# Values estimated by a neural network for known or invented materials (not simulated directly)

[ML-r²SCAN] HfMn2Pd5 in I4/mmm: logarithmic volume derivative of the magnetic moment = 0.4
[ML-r²SCAN] La2Ag3Zn in Cm: cohesive energy of the solid = 3.3 eV atom⁻¹
[ML-r²SCAN+rVV10] HfO(PO3)2 in Pbcn: calculated density = 4.0 g/cm³
[ML-r²SCAN] Ca13Zr6O18 in R-3: effective mass of the electron polaron = 1.8 m0
[ML-r²SCAN] Y4NiMn3 in I4/mmm: cohesive energy of the solid = 3.9 eV atom⁻¹
[ML-r²SCAN+rVV10] La2CrBS3O3 in C2/m: first-order pressure coefficient of the electronic gap = 6 meV/GPa
[ML-r²SCAN] Cu3O4 in P21/c: elastic stiffness constant C12 = 82 GPa
[ML-r²SCAN] Ca3CdIrO6 in R-3c, at 300 K: κ_ph ∥ c = 4 W m-1 K-1
[ML-r²SCAN] NaRaAcH6 in P3: electron effective mass in the ab plane = 0.8 m0
[ML-r²SCAN] RbEuO2 in R-3m, at 300 kelvin: volumetric specific heat at constant volume = 2.1 MJ/(m³ K)
[ML-r²SCAN+U] Sr4MoWF16 in C2/m: estimated E_gap with SO coupling = 2.0 eV
[ML-r²SCAN+SOC] CaAgSeF in P4/nmm: r2SCAN band gap with spin-orbit coupling = 1.5 eV
[ML-r²SCAN] Y4MgO8 in C222: first-order pressure coefficient of the electronic gap = -1 meV/GPa
[ML-r²SCAN+rVV10] iridium oxide (100)/BaAgP(10-10) interface: interface dipole Δ = 2.5 eV
[ML-r²SCAN+U] ErAsO4 in P3121: hole eff. mass (ab plane) = 7 m0
[ML-r²SCAN+rVV10] Pm-3m MgAg(110) on P63/mmc PtSb(10-10): d_min (film–substrate) = 2.7 Å